Surrogate-model predictions

* Rh(100) (Fm-3m)/Hf3Te2(001) (I4/mmm) junction: estimated r2SCAN+rVV10 work of separation per unit area 1.8 J m-2
* F-43m GaP(110) on C2/m MgV2O6(001): estimated r2SCAN+rVV10 work of separation per unit area 0.6 J m-2